Surrogate-model predictions

Pd2Si(0001)/BAs(111)B
functional: ML-estimated r2SCAN+rVV10
remark: this method failed a lab check: work of separation
work of interfacial separation: 2.4 J/m^2

Cmcm YGe(010) on Pm-3m TmAu(111)
functional: ML-estimated r2SCAN+rVV10
work of interfacial separation: 2.2 J/m^2

BaCu2S2(101)/hexagonal CdS(10-10)
functional: ML-estimated r2SCAN+rVV10
work of interfacial separation: 1.08 J/m^2

TmTl(100)/InPO4(011)
functional: ML-estimated r2SCAN+rVV10
remark: this method failed a lab check: work of separation
work of interfacial separation: 3.7 J/m^2

RhTe(10-10)/HfSi(001)
functional: ML-estimated r2SCAN+rVV10
work of interfacial separation: 1.87 J/m^2

Cmcm Sr3Sn2O7(100) on R-3m NaInSe2(10-14)
functional: ML-estimated r2SCAN+rVV10
work of interfacial separation: 0.98 J/m^2

P-421m BaSe3(101) on R-3m TlBiS2(0001)
functional: ML-estimated r2SCAN+rVV10
work of interfacial separation: 0.43 J/m^2

BaNb2O6(010)/Sr2PdO3(001)
functional: ML-estimated r2SCAN+rVV10
work of interfacial separation: 0.63 J/m^2

Pm-3m NiAl(110) on Cmcm HfSi2(021)
functional: ML-estimated r2SCAN+rVV10
work of interfacial separation: 2.69 J/m^2

Pt2Si(100)/Cs2O(10-14)
functional: ML-estimated r2SCAN+rVV10
remark: this method failed a lab check: work of separation
work of interfacial separation: 0.93 J/m^2

Pm-3m YPt3(111) on Immm Li2PdO2(011)
functional: ML-estimated r2SCAN+rVV10
remark: this method failed a lab check: work of separation
work of interfacial separation: 1.51 J/m^2

R-3m PtCoO2(0001) on Fm-3m PbS(110)
functional: ML-estimated r2SCAN+rVV10
remark: this method failed a lab check: work of separation
work of interfacial separation: 2.76 J/m^2

P63/mmc Mg(10-10) on P4/nmm BiOI(001)
functional: ML-estimated r2SCAN+rVV10
remark: this method failed a lab check: work of separation
work of interfacial separation: 0.32 J/m^2

β-W(111)/KAuO2(001)
functional: ML-estimated r2SCAN+rVV10
remark: this method failed a lab check: work of separation
work of interfacial separation: 0.41 J/m^2

Lu2Si2O7(010)/BaS(100)
functional: ML-estimated r2SCAN+rVV10
work of interfacial separation: 1.01 J/m^2

HfRu(100)/ZnAl2S4(100)
functional: ML-estimated r2SCAN+rVV10
remark: this method failed a lab check: work of separation
work of interfacial separation: 2.41 J/m^2